Estimated by a model fitted to DFT

## Fm-3m ThO2(110) on Fm-3m K2SiF6(110)
ML-predicted r²SCAN+rVV10 results
W_sep: 0.6 J/m²